According to ML-DFT-r2SCAN, Y2MgZn3Sn4 (P-4m2, No. 115) has a lowest plasmon of 13 eV. According to ML-DFT-r2SCAN, Ca2AuZn2P3 (P63/mmc, No. 194) has a lowest plasmon of 14 eV. According to ML-DFT-r2SCAN, Ba4In8Ag3Bi2Au3 (I-4m2) has a lowest plasmon of 10 eV. At the ML-DFT-r2SCAN level, AlVCr10Fe7W14 (P-1, No. 2) shows a lowest plasmon of 20 eV. At the ML-DFT-r2SCAN level, Y2NiRuZn (Imm2, No. 44) shows a lowest plasmon of 12 eV. At the ML-DFT-r2SCAN level, La5Y3In2Si6Ag (P-6m2, No. 187) shows a lowest plasmon of 13 eV. According to ML-DFT-r2SCAN, BaCuZnSi2 (I-4m2) has a lowest plasmon of 13 eV. At the ML-DFT-r2SCAN level, ScNb2 (Cmcm) shows a lowest plasmon of 11 eV.